Surrogate-model predictions

Crystal	Space group	Case	Method	Result
BN	F-43m	nearest-neighbor pair of interstitial Co and Hf at a B site	ML-HSE06	reaction energy gain for Hf_B(+1) + Co_i(+2) → Hf_B–Co_i(+3) -1.11 eV
monoclinic ZrO2	P21/c	nearest-neighbor pair of a Li_Zr substitution and Ga at a Zr site	estimated HSE06	binding energy (positive if they attract) (Fermi level at the conduction band's bottom) -0.21 eV
wurtzite ZnO	-	Li atom at an interstitial site beside B on the Zn site	ML-predicted HSE06	neutral-state association energy -0.22 eV
rutile TiO2	-	Al on Ti's site next to Sn on Ti's site	estimated HSE06	pair binding energy for a Fermi level at mid-gap -0.05 eV
silicon	-	Bi on Si's site next to K on Si's site	ML-predicted HSE06	binding energy (positive if they attract) (Bi_Si(+1) + K_Si(+1) → Bi_Si–K_Si(+2)) 0.49 eV
HfZrO4	Pc	Cd atom occupying a Hf site beside Ba replacing a Zr atom, an ordered alloy	surrogate HSE06	binding energy of the complex formed via Ba_Zr(0) + Cd_Hf(-2) → Ba_Zr–Cd_Hf(-2) 0.91 eV
molybdenite (MoS2)	P63/mmc	C at a S site next to a Cr atom at an interstitial site	surrogate HSE06	binding energy of the +1 complex 1.84 eV
β-Ga2O3	-	Ti substituting for Ga next to interstitial Cr	ML-HSE06	binding energy of the +3 complex -0.75 eV